To the reader: each result here is what a machine-learned model estimates the named functional would give, not a calculation or measurement. Some random noise has been added.

The estimated r2SCAN segregation energy (minimum dopant energy over interface sites minus its energy within the semiconductor) for a single Sb atom replacing Ge at the Ge(110) face beneath a layer of Tl (remark: an idealized interface) is -1.0 eV.
Going by estimated r2SCAN, the segregation energy (energy change on moving the dopant from inside the semiconductor to its most stable interface site) for a substitutional Se atom at the interface between Mo and Ge(001) (remark: an idealized interface) should be about -2.17 eV.
We report the estimated r2SCAN solute segregation energy (energy with the dopant at its preferred interface site less that with it in the semiconductor) for the B interstitial at the interface of Y (hcp) on Ge(111) (remark: an idealized interface) as about -2.72 eV.
Estimated segregation energy (final minus initial energy as the dopant leaves the semiconductor interior for the best interface site) for one Bi atom in place of a host Si atom at an interface site in the LaCu2/SiGe(001) stack (remark: an idealized interface) (estimated r2SCAN): about -1.8 eV.
With exchange and correlation described by estimated r2SCAN, the interface segregation energy for TaV2 on Si(110) with an interstitial Nb atom at the interface (remark: an idealized interface) is -2.6 eV.
The estimated r2SCAN functional places the best-site segregation energy (interface minus semiconductor interior) for Nb3Sn (relaxed from COD 1523423) on Si(001) with the Fe_i defect at the interface (remark: an idealized interface) at -2.8 eV.
The estimated r2SCAN number for the interface segregation energy of one Sc atom in an interstitial position at the boundary between SiGe(001) and a film of Na (remark: an idealized interface) is about -2.0 eV.
